# A fitted model's guesses (not calculations)

1. KNb0.5Ta0.5O3/KSbO3 heterojunction, pseudomorphic on BaSn0.5Ge0.5O3(001): an ML model of a dielectric-dependent hybrid + SOC (remark: this method failed a lab check) valence band discontinuity ΔEv (positive if higher in KTa0.5Nb0.5O3) 0.2 eV
2. Pb0.5Ca0.5GeO3/LaY0.75Ga0.25O3 heterojunction, pseudomorphic on SrHf0.25Ti0.75O3(001): an ML model of a dielectric-dependent hybrid + SOC (remark: this method failed a lab check) valence band discontinuity ΔEv (positive if higher in Ca0.5Pb0.5GeO3) 0.8 eV
3. LaAl0.75Sc0.25O3/BiGaO3 on LaAl0.75Sc0.25O3(001): an ML model of a dielectric-dependent hybrid + SOC (remark: this method failed a lab check) valence band discontinuity ΔEv (positive if higher in LaAl0.75Sc0.25O3) -1.1 eV
4. SrSnO3/Ba0.5Pb0.5Hf0.75Sn0.25O3 on Ca0.5Pb0.5SnO3(001): an ML model of a dielectric-dependent hybrid + SOC (remark: this method failed a lab check) valence band discontinuity ΔEv (positive if higher in SrSnO3) -1.0 eV
5. Pb0.5Ca0.5HfO3/Sr0.5Ba0.5ZrO3 heterojunction, pseudomorphic on KTaO3(001): an ML model of a dielectric-dependent hybrid + SOC (remark: this method failed a lab check) valence band discontinuity ΔEv (positive if higher in Ca0.5Pb0.5HfO3) 1.5 eV
6. AgNbO3/YAlO3 heterojunction, pseudomorphic on KTaO3(001): an ML model of a dielectric-dependent hybrid + SOC (remark: this method failed a lab check) valence band discontinuity ΔEv (positive if higher in AgNbO3) 1.0 eV
7. SrZrO3/NaSbO3 heterojunction, pseudomorphic on KTaO3(001): an ML model of a dielectric-dependent hybrid + SOC (remark: this method failed a lab check) valence band discontinuity ΔEv (positive if higher in SrZrO3) 0.2 eV
8. SrHf0.25Ti0.75O3/LaAl0.25Sc0.75O3 on Sr0.5Pb0.5TiO3(001): an ML model of a dielectric-dependent hybrid + SOC (remark: this method failed a lab check) valence band discontinuity ΔEv (positive if higher in SrHf0.25Ti0.75O3) 0.0 eV